Neural-network predictions for real and hypothetical materials (not calculations)

ML-r²SCAN+rVV10 with HSE06 band edges run on Ibam SiS2(010) on Fd-3m C(111) finished: valence band step from the substrate to the film = -0.05 eV